ML estimates for possibly hypothetical materials (not calculations)

Cd2Al2Hf2O9 (space group Pbcn), V(O) center / ML-r2SCAN with HSE06 band edges (remark: further charges may be stable) / ε(0/−) − Ev 4.7 eV
CaCd2As2 (space group P-3m1), Li on Ca's site / ML-DD-RSH-CAM (remark: further charges may be stable) / ε(0/−) − Ev 0.0 eV
spinel magnesium orthogermanate, N(O) center / ML-r2SCAN with HSE06 band edges (remark: further charges may be stable) / ε(0/−) − Ev 3.2 eV
CaCuCrSe3 (space group P21/m), Cu vacancy / ML-DFT-HSE06 (remark: further charges may be stable) / ε(0/−) − Ev 0.0 eV
Ba3Al14S21O4 (space group P-1), F on S's site / ML-PBE0 (remark: further charges may be stable) / ε(0/−) − Ev 3.4 eV
Au3YO6 (space group P-1), N on O's site / ML-r2SCAN with HSE06 band edges (remark: further charges may be stable) / ε(0/−) − Ev 2.2 eV
Ge(SeO3)2 (space group P21/c), P on O's site / ML-DD-RSH-CAM (remark: further charges may be stable) / ε(0/−) − Ev 4.7 eV
Cu2CdSnTeS3 (space group Cm), S vacancy / ML-r2SCAN with HSE06 band edges (remark: further charges may be stable) / ε(0/−) − Ev 1.0 eV
ScVCo2Sb2 (space group Pmn21), v(Sb) center / ML-DD-RSH-CAM (remark: further charges may be stable) / ε(0/−) − Ev 0.6 eV
TlPt2Se3 (space group P-3m1), I(Se) center / ML-r2SCAN with HSE06 band edges (remark: further charges may be stable) / ε(0/−) − Ev 1.0 eV
Ag2MgSiTe4 (space group I-4), V(Si) center / ML-r2SCAN+rVV10 with HSE06 band edges (remark: further charges may be stable) / ε(0/−) − Ev 1.0 eV
lutetium niobate (space group C2/c), V(Lu) center / ML-r2SCAN with HSE06 band edges (remark: further charges may be stable) / ε(0/−) − Ev 1.3 eV
silver hexaselenohypodiphosphate (space group P212121), As(Se) center / ML-r2SCAN with HSE06 band edges (remark: further charges may be stable) / ε(0/−) − Ev 0.7 eV
MgCuP (space group Pnma), Al(Mg) center / ML-DD-RSH-CAM (remark: further charges may be stable) / ε(0/−) − Ev 0.6 eV
AgGaTeSe (space group Cc), Zn(Ga) center / ML-DFT-HSE06 (remark: further charges may be stable) / ε(0/−) − Ev 0.0 eV
Se₄Tl₃U (space group P2/c, no. 13), U antisite on the Se site / ML-DD-RSH-CAM (remark: further charges may be stable) / ε(0/−) − Ev 1.0 eV
Li5BS4 (space group Pmmn), Ti(B) center / ML-r2SCAN with HSE06 band edges (remark: further charges may be stable) / ε(0/−) − Ev 3.8 eV
CuScSe2 (space group P2/m), V(Se) center / ML-DD-RSH-CAM (remark: further charges may be stable) / ε(0/−) − Ev 1.4 eV
Cs2PrBeNiSbO8 (space group P312), C on O's site / ML-DFT-HSE06 (remark: further charges may be stable; 4f levels left out) / ε(0/−) − Ev 2.7 eV
kesterite Ag2ZnSiSe4, Al(Si) center / ML-r2SCAN with HSE06 band edges (remark: further charges may be stable) / ε(0/−) − Ev 0.1 eV
IrSbTe (space group P213), N(Te) center / ML-r2SCAN with HSE06 band edges (remark: further charges may be stable) / ε(0/−) − Ev 0.7 eV
Y2OS2 (space group Immm), S(i) center / ML-r2SCAN with HSE06 band edges (remark: further charges may be stable) / ε(0/−) − Ev 2.4 eV
Bi₂O₅Sr₂ (space group P2₁/m, no. 11), Al substituting for Bi / ML-DFT-HSE06 (remark: further charges may be stable) / ε(0/−) − Ev 3.1 eV
Zn3SeTe2 (space group Cc), N(Se) center / ML-DFT-HSE06 (remark: further charges may be stable) / ε(0/−) − Ev 0.0 eV
ZnSe (space group P63mc), Se on Zn's site / ML-DFT-HSE06 (remark: further charges may be stable) / ε(0/−) − Ev 1.9 eV
Zn2WO4(TeO3) (space group P21), Co(Zn) center / ML-r2SCAN with HSE06 band edges (remark: further charges may be stable) / ε(0/−) − Ev 4.5 eV
K3NbSe4 (space group Pnma), Ge(Nb) center / ML-r2SCAN+rVV10 with HSE06 band edges (remark: further charges may be stable) / ε(0/−) − Ev 0.9 eV
Cu4Hg2Ge2P2S11 (space group C2/m), Hg vacancy / ML-DFT-HSE06 (remark: further charges may be stable) / ε(0/−) − Ev 0.1 eV
ZnGeAsP (space group Cc), Li(Zn) center / ML-r2SCAN with HSE06 band edges (remark: further charges may be stable) / ε(0/−) − Ev 0.0 eV
In2TiSe5 (space group C2/m), Se(Ti) center / ML-r2SCAN+rVV10 with HSE06 band edges (remark: further charges may be stable) / ε(0/−) − Ev 0.8 eV
SrGeN2 (space group P21/c), N(i) center / ML-DFT-HSE06 (remark: further charges may be stable) / ε(0/−) − Ev 1.9 eV